Throughout this document, values are a machine-learned model's estimates of what the named functional would produce, not calculations or measurements. Some random noise has been added.

For the Sc-Ba pair (Sc_Si–Ba_Si) in silicon, we find the ML-DFT-HSE06 pair binding energy (neutral defects, isolated defects minus complex) to be 2.5 eV.
Going by ML-DFT-HSE06, the complex binding energy for neutral pair from neutral constituents (> 0 is attractive) for As on Cd's site next to interstitial Li in zinc-blende CdTe (F-43m) should be 0.0 eV.
Note that the ML-DFT-HSE06 binding energy for neutral defects (> 0 is attractive) for carbon on the arsenic site complexed with an interstitial hydrogen atom in cubic boron arsenide is 2.80 eV.
System: the interface between Bi(0001) and YB6(111) containing P impurities at 1.3e15 cm⁻² (remark: not checked against measurements); functional: ML-DFT-r2SCAN; relaxed interfacial work of separation: 0.3 J/m^2.
Note on Pd(111) on Mo2C(101) with H at an areal density of 13.0 nm^-2 trapped beneath the film (remark: this method has passed no lab check, and failed one on pairs that react): work of separation with ML-r²SCAN+rVV10 is 2.49 J/m^2.
The value we adopt for the ML-DFT-HSE06 complex binding energy (neutral pair from neutral constituents, positive = bound) of a bismuth substitutional on oxygen paired with the zinc interstitial in rutile TiO$_{2}$ is about 0.2 eV.
We report the ML-DFT-HSE06 binding energy (positive if they attract) (between neutral defects) for the As$_{S}$–Se$_{S}$ pair in 2H-molybdenum disulfide as about 0.4 eV.
For Fe(110) bonded to Zr-terminated ZrB2(0001) with 0.67 ML of S in between (remark: this method has passed no lab check, and failed one on pairs that react), the work of separation after relaxation at the ML-r²SCAN+rVV10 level of theory is 2.9 J/m^2.
